Formula & Symmetry & System & Method & Remark & Energy of formation for net charge +1 with the electron chemical potential at the VBM [eV] \\
\hline
BaZrF6 & P21/m & Eu on Ba's site, in the growth that favours it most & ML-r2SCAN with HSE06 band edges & further charges may be stable & -4.40 \\
C2A & #69 & H at an interstitial site, defect formation energy minimized over growth conditions & ML-r2SCAN with HSE06 band edges & further charges may be stable & -1.12 \\